β-Al0.5In0.25Ga1.25O3–β-Al0.5Ga1.5O3 heterointerface, strained to β-Al0.75In0.5Ga0.75O3 (001) / an ML model of a dielectric-dependent hybrid + SOC (remark: this method failed a lab check) / valence band offset of β-Al0.5In0.25Ga1.25O3 with respect to β-Al0.5Ga1.5O3 0.0 eV
sodium tantalate–calcium hafnate heterointerface, strained to AgNbO3 (001) / an ML model of a dielectric-dependent hybrid + SOC (remark: this method failed a lab check) / valence band offset of NaTaO3 with respect to CaHfO3 0.1 eV
strontium germanate–K0.5Na0.5NbO3 heterointerface, strained to SrGe0.75Sn0.25O3 (001) / an ML model of a dielectric-dependent hybrid + SOC (remark: this method failed a lab check) / valence band offset of SrGeO3 with respect to K0.5Na0.5NbO3 0.2 eV
KNbO3/Ba0.5Sr0.5TiO3 on CaSnO3(001) / an ML model of a dielectric-dependent hybrid + SOC (remark: this method failed a lab check) / valence band offset of KNbO3 with respect to Ba0.5Sr0.5TiO3 -0.2 eV
barium titanate–lanthanum scandate heterointerface, strained to GdScO3 (001) / an ML model of a dielectric-dependent hybrid + SOC (remark: this method failed a lab check) / valence band offset of BaTiO3 with respect to LaScO3 0.3 eV
LaSc0.75In0.25O3–KTa0.25Nb0.75O3 heterointerface, strained to SrHf0.25Ti0.75O3 (001) / an ML model of a dielectric-dependent hybrid + SOC (remark: this method failed a lab check) / valence band offset of LaSc0.75In0.25O3 with respect to KTa0.25Nb0.75O3 0.0 eV
SrHf0.25Sn0.75O3–strontium zirconate heterointerface, strained to CaZrO3 (001) / an ML model of a dielectric-dependent hybrid + SOC (remark: this method failed a lab check) / valence band offset of SrHf0.25Sn0.75O3 with respect to SrZrO3 -0.2 eV
Ba0.5Ca0.5TiO3–lead hafnate heterointerface, strained to NdGaO3 (001) / an ML model of a dielectric-dependent hybrid + SOC (remark: this method failed a lab check) / valence band offset of Ba0.5Ca0.5TiO3 with respect to PbHfO3 -0.7 eV